Crystal  Symmetry  Method  Result
AcAl6Bi2Se12  P4bm  ML-r2SCANh  high-frequency dielectric constant 5.93
Ti2Fe3Co4Pd9  P4/mmm  ML-r2SCAN  estimated electronic band gap 0.00 eV
Ti3Zr4In  P4/mmm  ML-r2SCAN  ωp 2.71 eV
MgTiPdAu  F-43m  ML-r2SCAN  bulk resistivity at room temperature 40.1 μΩ cm